Estimates from a network trained on simulations (not calculations)

| Compound | Space group | System | Functional | Result |
|---|---|---|---|---|
| cubic Cu3HfTe4 | P-43m | - | ML-r2SCAN+rVV10, quasi-harmonic to first order | αV/3 at 300 K (r2SCAN) 13 10⁻⁶/K |
| platinum | - | dilute Ru impurity | ML-r²SCAN | solution energy relative to the elemental solute -0.1 eV |
| Ga2Si2O7 | P43212 | - | ML-r2SCAN+rVV10 | bulk elastic modulus 150 GPa |
| monoclinic ZrCu3Zn | P21/m | - | ML-r²SCAN | plasma frequency ωp 3.7 eV |